Rough figures, taken from calculations and perturbed at random

| Crystal | Symmetry | System | Theory | Result |
|---|---|---|---|---|
| bulk hexagonal BN | - | N vacancy | approximate HSE06 | transition level for +1/0 relative to the VBM 3.29 eV |
| InGaZnO4 | P2/m | W substituting for In, an ordered alloy | approximate HSE06 | ε(+2/+1) − E_V 2.62 eV |